Learned estimates of DFT results for materials that may not exist

AuTa intermetallic [#221], migration of the Au vacancy, path: the easiest | ML-r²SCAN on a learned potential's paths | migration barrier: 0.82 eV
V5Te4 (vanadium telluride) [#87], migration of the Te vacancy, path: the easiest | ML-r²SCAN on a learned potential's paths | migration barrier: 1.46 eV
CdSe (cadmium selenide) [#216], migration of the Cd vacancy, ion charge: 2, path: the easiest | ML-r²SCAN+rVV10 on a learned potential's paths | migration barrier: 0.85 eV
Sn3O2F2 [#14], migration of the O vacancy, ion charge: 2, path: the easiest | ML-r²SCAN+rVV10 on a learned potential's paths | migration barrier: 0.69 eV